Crystal	Symmetry	Method	Ionization potential (IP) [eV]
TlSiF7(100)	C2/c	ML-r²SCAN+rVV10	10.13
TeO3(001)	P21/c	ML-r²SCAN+rVV10	8.18